crystal, symmetry, functional, distance to the next conduction band [eV]
SrTiGe₃O₉, #188, ML-DFT (r2SCAN), 0.05
KScSe₂, #166, ML-DFT (r2SCAN), 1.46
ZnSn(SO4)3, R3c, ML-DFT (r2SCAN), 2.28
Cu₂SiSe₃, #14, ML-r2SCAN+rVV10, 0.38
CH6N6O5, P-1, ML-r2SCAN+rVV10, 0.03
SrHfSn₂O₇, #5, ML-DFT (r2SCAN), 2.30
Rb₂Mg₃Br₈, #12, ML-r2SCAN+rVV10, 1.27
LiLaZr2N4, I4/mmm, ML-DFT (r2SCAN), 0.84